Surrogate-model predictions

{"formula": "w-AlN", "case": "As on Al's site next to Fe on Al's site", "xc": "surrogate HSE06", "binding energy for all-neutral constituents [eV]": 0.65}
{"formula": "rutile SnO2", "case": "N on O's site next to interstitial Co", "xc": "surrogate HSE06", "binding energy of the complex formed via N_O(0) + Co_i(+3) → N_O–Co_i(+3) [eV]": 0.62}